A fitted model's guesses for possibly hypothetical materials

ordered ZnSnSb₀.₅As₁.₅ (#5) | ML-GW (G₀W₀@r2SCAN) | predicted least direct gap 0.49 eV
MgB₂(101̄0)/Ba₃V₂O₈(011̄2) junction | ML-r2SCAN+rVV10 | interface dipole 2.03 eV
rubidium disulfide (#189) | ML-r2SCAN+rVV10 and r2SCAN | strongest infrared line 171 cm-1
half-Heusler TiPdGe | ML-DFT-r2SCAN | size of hydrostatic d 0.00 pC/N
Li(110) on TiO2(001) (anatase structure) | ML-r2SCAN+rVV10 (remark: this method failed a lab check) | work of adhesion (at most twice the metal's surface energy) 1.18 J/m²
Lu2Mo2O7 (I41/a) | ML-r2SCAN+U | Debye temperature of the mean phonon frequency 649 K
Zn₃MnS₄ (#31) | ML-r2SCAN+rVV10 | zero point energy 39.4 meV/atom
Pt4InBi (P4/mmm) | ML-DFT-r2SCAN | resistivity times mean free path along worst axis 13.7 ×10⁻¹⁶ Ω m²
Cu₄TiO₄(001) (#121) | ML-DFT-r2SCAN | predicted gap at face 0.72 eV
S₁₁MoO₃₆ (#47) | ML-r2SCAN with spin–orbit coupling | conduction spin splitting 0.0 meV
Ta8Pt (I4/mmm) | ML-DFT-r2SCAN | elastic constant (C33) 317 GPa
barium selenite (#19) | ML-r2SCAN0, of the electrons alone, at long wavelengths | refractive index 1.73